At the ML-GW (G0W0@r²SCAN) level, mercury zinc oxide (Hg2ZnO3) (Cmc2_1, orthorhombic) shows a predicted electronic band gap of 0.36 eV.